Q: What does ML-HSE06 + SOC give for the interface of Ge0.53125Si0.46875 with AlSb0.25P0.75 on Si(001) (remark: this method failed a lab check)?
A: The VBO (Si0.46875Ge0.53125 relative to AlP0.75Sb0.25) is 0.4 eV.

Task: estimate the ML-r²SCAN result for Ho5Mg24 [I-43m].
Answer: compression modulus 41 GPa

Q: What does ML-r²SCAN give for a single niobium impurity atom in fcc In?
A: The solution enthalpy referenced to the pure solute element is 1.1 eV.

Task: estimate the ML-r2SCAN+rVV10 result for Cs2PtCl6(100) (Fm-3m) on a LaN(100) (Fm-3m) substrate (remark: this method failed a lab check).
Answer: ideal work of separation 0.2 J/m^2

Q: What does an ML model of a dielectric-dependent hybrid + SOC give for the interface of AgNbO3 with KTaO3 on Ba0.5Ca0.5TiO3(001) (remark: this method failed a lab check)?
A: The CBO (KTaO3 relative to AgNbO3) is 0.6 eV.

Task: estimate the ML-HSE06 + SOC result for the interface of In0.3125Ga0.6875As0.4375P0.5625 with ZnTe0.625S0.375 on GaAs(001) (remark: this method failed a lab check).
Answer: VBO (In0.3125Ga0.6875As0.4375P0.5625 relative to ZnS0.375Te0.625) -0.1 eV

Q: What does ML-r2SCAN+U give for monoclinic PuK2F7 [#15]?
A: The clamped-ion dielectric permittivity ε(∞) is 2.5.

Task: estimate the ML-r2SCAN+rVV10 result for amorphous Ge35Al18Ga13Te34 (remark: a learned potential made the glass).
Answer: formation energy relative to the pure elements -0.1 eV/atom